Machine-learning estimates, not calculations

When Bi₁₂SiO₂₀ (100) covered by Mo₃Te₄ (101̄1) is calculated with estimated r2SCAN+rVV10 (remark: this method failed a lab check: work of separation), the interface separation energy is 0.6 J/m².